neodymium indate (NdInO₃) in P1, #1 by ML-DD-r²SCANH with spin-orbit coupling (remark: 4f levels left out) → estimated bandgap energy 4.73 eV
monoclinic zinc tungstate, tungsten–zinc anti-site defect pair, charge: 0 by ML-r²SCAN → close anti-site pair energy 3.58 eV
CaAg4MgS4 in P-3m1, (10-10) surface by ML-r²SCAN → ionization energy 5.38 eV
Fe3Al on amorphous SiO2 by ML-r²SCAN (remark: a learned potential made the glass) → unrelaxed work of separation 1.14 J/m2
GdSiO₃ in P2₁/c, #14, v_Si migration, ion charge: 2, path: the easiest by ML-r²SCAN on a learned potential's paths → activation energy for migration 2.09 eV
F-43m ZrCoBi(110) on Fd-3m Ge(100) by ML-r²SCAN+rVV10 with HSE06 band edges → valence band offset (film relative to the substrate) -0.63 eV
Sc₉HgTaWMo₄O₃₂ in P2, #3 by ML-PBEsol → shear modulus 60 GPa
Be/ZrO₂ interface, with 2 O/nm² at the interface by ML-r²SCAN (remark: a learned potential made the glass; this method failed a lab check) → Φm,eff 3.68 eV